Estimated by a model fitted to DFT

According to ML-r2SCAN+rVV10, the NbIr(110)/CaF2(111) interface (remark: this method failed a lab check: work of separation) has a work of separation (WoS) of 0.8 J m⁻².